Surrogate-model predictions

Interstitial vanadium diffusion in β-silicon nitride (space group P6₃/m) (singly positive) was studied in ML-predicted r²SCAN, where its migration barrier equals 0.61 eV.
Within ML-predicted r2SCAN, the Br interstitial [-1] in Sc2O3 (space group Ia-3) (bixbyite) is found to have a long-range migration barrier of 1.6 eV.
Within estimated r2SCAN, Ga in interstitial configuration carrying total charge +3 in CaF2 (fluorite-type) is found to have a long-range migration barrier of 1.89 eV.
Cr_i, q = +6 in HfZrO4 (ordered ferroelectric) was studied in ML-estimated r2SCAN, where its migration barrier equals 2.36 eV.
W interstitial with charge +6 in HfO2 (monoclinic) was studied in ML-predicted r2SCAN, where its migration energy equals 2.37 eV.
Vanadium diffusing interstitially in 4H-SiC (space group P6_3mc, #186) (2+ charge state) was studied in surrogate HSE06, where its migration barrier equals 3.14 eV.
Within ML-estimated r2SCAN, Na on the Pt site paired with a Pt vacancy in Pt (fcc) is found to have a kinetic barrier to long-range diffusion of 1.76 eV.
Interstitial Ni diffusion in WSe2 (space group P63/mmc) (bulk 2H, charge +2) was studied in ML-estimated r2SCAN, where its migration enthalpy equals 1.13 eV.
The +1 state of Zr_Si + V_Si complex in Si (diamond-cubic) was studied in surrogate r2SCAN, where its rate-limiting migration barrier equals 2.28 eV.
Ru_int^+2 in In0.5Ga0.5As, with In and Ga in alternate (001) planes (the real alloy is mostly random) was studied in ML-r2SCAN, where its migration enthalpy equals 0.98 eV.
Within ML-predicted r2SCAN, Re_Al + V_Al complex in the -1 charge state in Al2O3 (corundum) is found to have a hopping barrier for long-range diffusion of 3.08 eV.
Interstitial Ge in the +1 charge state in CdTe (space group F-43m) (zinc-blende) was studied in ML-predicted r2SCAN, where its hopping barrier for long-range diffusion equals 0.62 eV.
The +2 state of the interstitial Mn atom in orthorhombic Si2N2O was studied in ML-estimated HSE06, where its migration energy equals 0.46 eV.
The +2 state of diffusing Be interstitials in ZnSe (space group F-43m) (zinc-blende) was studied in ML-r2SCAN, where its activation energy for migration equals 0.72 eV.
Within estimated r2SCAN, Mo on interstitial sites with charge +1 in C (space group Fd-3m) (diamond-cubic) is found to have a migration enthalpy of 2.9 eV.
Mo atom at an interstitial site in the +1 charge state in β-Ga2O3 was studied in ML-estimated HSE06, where its activation energy for migration equals 0.6 eV.